Machine-learning estimates for possibly hypothetical materials (not calculations)

With ML-r²SCAN, we obtain for Ga<sub>3</sub>CeB<sub>2</sub>(10-11) (space group No. 191) an adsorption energy of C by r2SCAN of 2.63 eV.

With ML-r²SCAN, we obtain for a film of OsPd on a-HfSiO<sub>4</sub> (remark: a learned potential made the glass) a unrelaxed work of separation of 0.66 J/m².

With ML-r2SCAN+rVV10 with HSE06 band edges, we obtain for 1L-MoSSe (Se side down) supported on TiN(100) (remark: this method failed a lab check) an electron barrier of 0.26 eV.

Calculations on the junction between CdSe<sub>1−x</sub>Te<sub>x</sub> (x = 0.125) and In<sub>x</sub>Al<sub>1−x</sub>Sb (x = 0.125), (001) orientation, at the in-plane lattice constant of In<sub>0.75</sub>Al<sub>0.25</sub>As with ML-HSE06 with spin–orbit coupling (remark: this method failed a lab check) yield an electron barrier from the first layer into the second of 1.10 eV.

With ML-r²SCAN, we obtain for Pb<sub>3</sub>CaTm<sub>2</sub>(131) (space group No. 65) a work function of 3.64 eV.

With ML-r2SCAN+rVV10 with HSE06 band edges, we obtain for P4<sub>2</sub>/nmc ZrO<sub>2</sub>(001) on an Ia-3 Y<sub>2</sub>O<sub>3</sub>(110) substrate a valence offset (film less substrate) of -0.38 eV.

Calculations on a film of P-3m1 Ta<sub>2</sub>C(10-10) on R-3m BaGeF<sub>6</sub>(11-20) with ML-r2SCAN+rVV10 with HSE06 band edges (remark: this method failed a lab check) yield an electron barrier of 1.20 eV.

Calculations on Zr<sub>Y</sub> in Al<sub>7</sub>YN<sub>8</sub> (space group No. 8) with ML-r2SCAN with HSE06 band edges (remark: further charges may be stable) yield a transition level above valence band (+1/0) of 4.12 eV.

Calculations on Fe-P-Si amorphous alloy (18 at.% P and 9 at.% Si, balance Fe) with ML-r²SCAN (remark: a learned potential made the glass) yield a density of 6.91 g/cm³.

Calculations on a-SiBaON (30.2 at.% Si, 9.5 at.% Ba, 41 at.% O and 19.3 at.% N) with ML-r2SCAN with HSE06's shift (remark: a learned potential made the glass; this method failed a lab check) yield a predicted Tauc gap of 5.05 eV.

Calculations on neutral Vac<sub>Cu</sub> in PrHf<sub>3</sub>Cu<sub>4</sub>GeAu<sub>3</sub> (space group No. 139) (copper-rich environment) with ML-r²SCAN yield a formation energy of 0.90 eV.

Calculations on GeTa<sub>2</sub>O<sub>6</sub> (space group No. 15) with ML-HSE yield an electronic permittivity of 4.98.

Calculations on beryllium dichloride (space group No. 1) with ML-r2SCAN+rVV10 yield a hole mass of 5.0 m_e.

With ML-r²SCAN, we obtain for titanium nickel stannide (space group No. 216) a bulk modulus of 136 GPa.

Calculations on a-SiBTeYON (13.9 at.% Si, 13.2 at.% B, 8.6 at.% Te, 1.9 at.% Y, 51.8 at.% O and 10.6 at.% N) with ML-r2SCAN+rVV10 (remark: a learned potential made the glass) yield a density of 3.35 g/cm³.

Calculations on amorphous Ga13Ge9Se78 with ML-r2SCAN with HSE06's shift (remark: a learned potential made the glass; this method failed a lab check) yield a predicted Tauc gap of 1.47 eV.

Calculations on the (010) surface of Zn2P2O7 (space group P-1) (from the bulk band edges) with ML-HSE yield an ionization potential of 8.89 eV.

With ML-r2SCAN+rVV10 with HSE06 band edges, we obtain for a film of Fm-3m TaN(100) on P-4m2 AlInP<sub>2</sub>(001) [zincblende (100)] (remark: this method failed a lab check) an electron barrier of 0.95 eV.

Calculations on Pb<sub>2</sub>Na<sub>2</sub>Ge<sub>2</sub>O<sub>7</sub>(041) (space group No. 55) with ML-r²SCAN yield a surface energy of 0.54 J/m2.

With ML-r2SCAN+rVV10, we obtain for C2/m HgCdO<sub>2</sub>(100) deposited on Fd-3m La<sub>2</sub>Hf<sub>2</sub>O<sub>7</sub>(110) (remark: this method failed a lab check) a work of separation of 0.73 J/m².

With ML-r²SCAN, we obtain for Bi<sub>3</sub>Sc<sub>5</sub>(011) (space group No. 62) a work function of 3.51 eV.

Calculations on Mo<sub>2</sub>ZrN<sub>4</sub> (space group No. 71) with ML-r²SCAN yield a formation energy of -0.87 eV/atom.

Calculations on the (011) surface of LaScC (space group Pmmn) with ML-r2SCAN+rVV10 yield a work function of 2.58 eV.

Calculations on Sr on Ni's site in SrNi2S4 (space group P21/m) (in the growth that favours it most) with ML-r2SCAN with HSE06 band edges (remark: further charges may be stable) yield a formation energy with Fermi level in mid gap of 2.53 eV.